Surrogate-model predictions

HfO2 (Pca21), H_i–Fe_i pair | estimated HSE06 | binding energy of the complex for (Fe_i–H_i)^{•••} formed from Fe_i^{••} + H_i^{•} (energy cost of separating the pair): -0.2 eV